formula; space group; system; method; result
Na2Al2Si3P2O15; Cmm2; -; ML-r²SCANh; ΔH_f -2.8 eV/atom
Sr₃La₂Si₄Ni₃Pt₃; P4̄m2, No. 115; neutral Vac_Ni, Ni-rich; ML-r²SCAN; energy of formation 0.8 eV